# Learned estimates of DFT results (not calculations)

TaV$_{2}$Ga$_{2}$(100) slab in C2/m by ML-DFT-r2SCAN => surface energy per unit area 2.00 J m⁻²